Machine-learning estimates, not calculations

At the ML-predicted hybrid DFT (HSE06) level, S on N's site next to W on Al's site in wurtzite AlN (space group P63mc) (remark: shallow levels aren't counted) shows a (4+/3+) defect level above the top of the valence band of 1.03 eV.